Task: estimate the ML-DFT-HSE06 result for Cs$_2$TiSiO$_5$ (P4/nmm, No. 129).
Answer: electronic permittivity 3.00

Task: estimate the ML-DFT-HSE06 result for chromyl fluoride (CrO$_2$F$_2$) (Cmcm, No. 63).
Answer: electronic permittivity 2.93